| Formula | Symmetry | Functional | Im ε_inter at ħω = 3 eV |
|---|---|---|---|
| Ir2CuZn6 | P6/mmm | ML-r2SCAN | 10.4 |
| Ag2Bi8Al | C2/m | ML-r2SCAN | 12.9 |
| Al4Fe5Cu2Mo4Ru5 | C2/m | ML-r2SCAN | 24.6 |
| monoclinic Hf₂Ni₃Cu₄ | C2/m | ML-r2SCAN | 15.9 |
| tetragonal La₂Rh₄PdAl₃ | P4̄m2 | ML-r2SCAN | 13.4 |
| trigonal Ca₅Ti₁₀Bi₃Au₆ | P3̄m1 | ML-r2SCAN | 11.6 |
| orthorhombic Sr₂TiIr₃Ge₄ | Pmn2₁ | ML-r2SCAN | 9.8 |
| Cu5CaSn2 | P4/mmm | ML-r2SCAN | 10.0 |
| tetragonal Zr₁₂TiAl₃ | P4/mmm | ML-r2SCAN | 15.8 |
| hexagonal Ti₅CuGa₃ | P6₃/mcm | ML-r2SCAN | 13.2 |
| Ti2PdAs | Amm2 | ML-r2SCAN | 14.7 |
| trigonal Hf₄Ta₆Mn₂Pt₃ | P3̄m1 | ML-r2SCAN | 16.9 |
| tetragonal La₂RhPt₃As₄ | P4̄m2 | ML-r2SCAN | 12.5 |
| orthorhombic ZrTaMn₅Pd₃ | Immm | ML-r2SCAN | 16.3 |
| monoclinic Co₂Ag₃Pd₆Ru | P2₁/m | ML-r2SCAN | 11.7 |
| tetragonal U₄₂TaFe₈Ni₁₄ | I4/mcm | ML-r2SCAN | 20.0 |
| Y6IrAl5 | Cmmm | ML-r2SCAN | 14.9 |
| tetragonal La₂AlP₅Rh₅ | I4/mcm | ML-r2SCAN | 12.3 |
| tetragonal TaMoNi₁₄ | P4/mmm | ML-r2SCAN | 18.4 |
| monoclinic Ca₂PdSi₂ | C2/m | ML-r2SCAN | 10.7 |
| tetragonal BaPtSi₆ | P4/mmm | ML-r2SCAN | 19.2 |
| orthorhombic Ca₃La₃Si₄ | Amm2 | ML-r2SCAN | 12.1 |
| monoclinic MoV₅S₄ | C2/m | ML-r2SCAN | 15.3 |
| tetragonal CaMn₃CuSbPd₁₃ | I4̄2m | ML-r2SCAN | 13.1 |
| monoclinic Au₇Zn₃Fe | C2/m | ML-r2SCAN | 8.4 |
| tetragonal Fr₂Dy₁₀Sb₈Pb | P4mm | ML-r2SCAN+rVV10 | 10.6 |
| orthorhombic CaMgP | Pmma | ML-r2SCAN+rVV10 | 9.2 |
| monoclinic LaPt₃Si₂ | C2/m | ML-r2SCAN | 11.0 |
| cubic La₂Sc₅Ti₃In₅Rh₅ | F4̄3m | ML-r2SCAN | 15.8 |
| Rb6PdSi2 | R-3m | ML-r2SCAN | 5.20 |
| Hf12Ge4Pt2O3 | Pmma | ML-r2SCAN | 13.3 |
| cubic Ca₄GaSnPt₆ | Pm3̄ | ML-r2SCAN | 9.7 |